Estimated by a model fitted to DFT

orthorhombic Si2N2O, mobile interstitial Ru [+3] by ML-r2SCAN → migration barrier 0.94 eV
cubic ZnSe, 1NN complex of an empty Se lattice site with the Y-on-Zn substitution by ML-estimated HSE06 → pair binding energy for a Fermi level at the conduction band's bottom 1.63 eV
monoclinic HfO2, N at an O site next to a Sn atom occupying a Hf site by ML-HSE06 → stabilization energy of the pair in N_O(+2) + Sn_Hf(0) → N_O–Sn_Hf(+2) 0.39 eV
wurtzite AlN, C_N-Fe_Al pair by ML-HSE06 → energy released by the reaction C_N(0) + Fe_Al(0) → C_N–Fe_Al(0) 0.88 eV
α-Al2O3, Cl_O-Ge_Al pair by ML-predicted HSE06 (remark: shallow levels aren't counted) → transition level above valence band (0/-1) 7.09 eV
c-In2O3, Ti-on-In substitution paired with the Mo_In substitutional defect at nearest-neighbour distance by surrogate HSE06 (remark: shallow levels aren't counted) → transition level below conduction band (+4/+3) 1.2 eV
BeO (P63mc), Pd on interstitial sites carrying total charge +2, wurtzite by ML-estimated HSE06 → long-range migration barrier 1.28 eV
zinc-blende ZnS, Zn on S's site next to a vacancy of S by ML-predicted HSE06 → binding energy (positive if they attract) (Fermi level at the valence band's top) -1.83 eV
wurtzite ZnO, Nb_Zn-H_i pair by ML-predicted HSE06 (remark: shallow levels aren't counted) → energy of the +4/+3 transition above the valence band top 1.22 eV
cubic diamond (C), O on C's site next to Ti on C's site by ML-estimated HSE06 → binding energy (positive if they attract) (O_C(-1) + Ti_C(-1) → O_C–Ti_C(-2)) 4.64 eV
rutile SnO2, nearest-neighbour configuration of C occupying one Sn site and the Re_Sn substitutional defect by ML-predicted HSE06 → binding energy (positive if they attract) (C_Sn(0) + Re_Sn(+1) + e⁻ → C_Sn–Re_Sn(0)) 0.91 eV
c-Si, nearest-neighbor pair of an extra, interstitial Cr atom and substitutional Pd on the Si sublattice by ML-predicted HSE06 (remark: shallow levels aren't counted) → ε(+1/0) above the valence band maximum 0.36 eV
SiC, W_C with a neighbouring V_C in charge state -1, 3C by estimated r2SCAN → migration energy 4.14 eV
cuprite Cu2O, interstitial Co atoms in charge state +2 by estimated HSE06 → migration barrier 0.6 eV
wurtzite GaN, single Sn atom replacing Ga adjacent to interstitial F by ML-estimated HSE06 → complex binding energy for total charge +2 -0.59 eV
antiferrodistortive SrTiO3, C_Ti substitution beside Ag at a Ti site by ML-estimated HSE06 → equilibrium binding energy at the conduction band's bottom 0.44 eV
β-Ga2O3, complex of a Br atom occupying an O site and a Ga_O substitution by surrogate HSE06 (remark: shallow levels aren't counted) → +6/+4 level relative to the VBM 1.15 eV
diamond-cubic Ge (Fd-3m), interstitial Fe atom adjacent to In substituting for Ge by ML-predicted HSE06 → Fermi-level-dependent binding energy at mid-gap 0.45 eV
bixbyite Sc2O3, C interstitial carrying total charge 0 by estimated r2SCAN → kinetic barrier to long-range diffusion 2.29 eV
hexagonal BN, complex of substitutional F on the N site and substitutional Mg on the B site at nearest-neighbour separation by surrogate HSE06 → energy gain upon F_N(+1) + Mg_B(-1) → F_N–Mg_B(0) 3.75 eV
hafnon, HfSiO4, first-neighbour pair formed by a single Ba atom replacing Si and the C-on-Hf substitution by ML-HSE06 → charge-conserving binding energy for Ba_Si(-2) + C_Hf(-4) → Ba_Si–C_Hf(-6) -0.53 eV
bulk 2H-MoS2, substitutional Zn on the Mo site adjacent to an interstitial Mo atom by surrogate HSE06 → complex binding energy for total charge +1 1.99 eV
Hf0.5Zr0.5O2 in hafnia's polar orthorhombic form, with Hf and Zr in alternate (001) planes, Li substituting for Zr beside La substituting for Hf by ML-estimated HSE06 (remark: shallow levels aren't counted) → E(-2/-4) − E_VBM 2.05 eV
GaP (F-43m), Nb_Ga + V_Ga complex, q = -2, zinc-blende by estimated r2SCAN → migration barrier 2.14 eV